Surrogate-model predictions

At the estimated HSE06 level, an aluminum–gallium defect pair (Al_{Zn}–Ga_{Zn}) in sphalerite (ZnS) shows an Eb (positive if bound) for EF at the VBM of -0.33 eV.

According to estimated r2SCAN, Si migration by the interstitial mechanism in CdTe in F-43m (zinc-blende, charge 0) has a migration barrier of 0.57 eV.